{"formula": "Y7Cu16TcO32", "sg": "C2", "xc": "ML-r²SCAN+U", "K0 [GPa]": 175}
{"formula": "HoInO3", "sg": "No. 73", "xc": "ML-r2SCAN meta-GGA", "electronic dielectric constant": 4.02}
{"formula": "HfC(100)/Pr2O2Te(103) interface", "xc": "ML-r²SCAN+rVV10", "remark": "this method failed a lab check", "ideal work of separation (W_sep) [J/m2]": 1.10}
{"formula": "HfW2 on Si(111)", "xc": "ML-r²SCAN with HSE06 band edges", "remark": "this method failed a lab check", "n-type Schottky barrier [eV]": 0.34}
{"formula": "La2Zn2O5", "sg": "No. 62", "xc": "ML-r2SCAN meta-GGA", "ΔEf [eV/atom]": -2.72}
{"formula": "HfTi2TaN4", "sg": "No. 194", "xc": "ML-r2SCAN meta-GGA", "ΔEf [eV/atom]": -1.72}
{"formula": "triphosphorus pentanitride", "sg": "No. 15", "case": "carbon substitutional on nitrogen (C_N)", "xc": "ML-r²SCAN with HSE06 band edges", "remark": "further charges may be stable", "acceptor level (0/-) above Ev [eV]": 1.64}
{"formula": "nickel containing dissolved hafnium at 700 kelvin", "xc": "ML-r2SCAN meta-GGA", "free energy of grain boundary segregation [eV]": -0.89}
{"formula": "Rh6Al2Sb", "sg": "No. 189", "xc": "ML-r2SCAN meta-GGA", "plasma energy [eV]": 2.94}
{"formula": "crystalline In3Ta/SiO2 interface", "xc": "ML-r2SCAN meta-GGA", "remark": "a learned potential made the glass; this method failed a lab check", "EWF [eV]": 4.15}
{"formula": "Np3EuO6", "sg": "No. 12", "xc": "ML-r2SCAN meta-GGA", "K0 [GPa]": 121}
{"formula": "amorphous Si94La6 oxynitride with 35% N", "xc": "ML-r2SCAN meta-GGA", "remark": "a learned potential made the glass", "estimated energy gap including band tails [eV]": 3.35}
{"formula": "NaCl(110)/CuS2(110) interface", "xc": "ML-r²SCAN+rVV10", "remark": "this method failed a lab check", "ideal work of separation (W_sep) [J/m2]": 0.39}
{"formula": "Pm-3m CsPbCl3(110) on P-421m BaTe3(001)", "xc": "ML-r²SCAN+rVV10", "remark": "this method failed a lab check", "ideal work of separation (W_sep) [J/m2]": 0.28}
{"formula": "ScNi2Ge2", "sg": "No. 129", "xc": "ML-r2SCAN meta-GGA", "room-temperature resistivity [μΩ-cm]": 27.4}
{"formula": "PtSb(10-11) contact on YPtSb(110)", "xc": "ML-r²SCAN+rVV10 with HSE06 band edges", "remark": "this method failed a lab check", "n-type Schottky barrier [eV]": 0.74}
{"formula": "CdFe2TeO6", "sg": "Pnnm", "xc": "ML-HSE06 hybrid DFT", "electronic dielectric constant": 4.86}
{"formula": "Ca0.5Sr0.5SnO3–KNbO3 heterointerface, strained to LaScO3 (001)", "xc": "an ML model of a dielectric-dependent hybrid + SOC", "remark": "this method failed a lab check", "valence-band edge of Sr0.5Ca0.5SnO3 above that of KNbO3 [eV]": -0.79}
{"formula": "(1 0 3)-oriented Cd4CuGe5TeAs2P7 surface", "sg": "No. 81", "xc": "ML-r²SCAN+rVV10", "specific surface energy [J/m2]": 0.82}
{"formula": "crystalline VTiN2/ZrO2 interface", "xc": "ML-r2SCAN meta-GGA", "remark": "a learned potential made the glass", "unrelaxed Wad [J/m2]": 1.82}
{"formula": "La3Sb5O12", "sg": "No. 217", "case": "tungsten substitutional on antimony (W_Sb)", "xc": "an ML model of the study of a defect (r²SCAN, against HSE06's band edges)", "remark": "further charges may be stable", "defect formation energy E_f (EF at midgap, most favorable chemical potentials) [eV]": 2.62}
{"formula": "Cu10Te4S13", "sg": "No. 8", "case": "bromine substitutional on sulfur (Br_S), at the allowed chemical potentials that minimize its formation energy", "xc": "ML-r²SCAN with HSE06 band edges", "remark": "further charges may be stable", "defect formation energy at mid-gap [eV]": 0.94}
{"formula": "K10Pu3Th2I20Br10", "sg": "No. 174", "xc": "ML-HSE06 hybrid DFT", "estimated band gap [eV]": 1.34}
{"formula": "Sc5Ni2Bi", "sg": "No. 123", "xc": "ML-r²SCAN+rVV10", "ΔEf [eV/atom]": -0.42}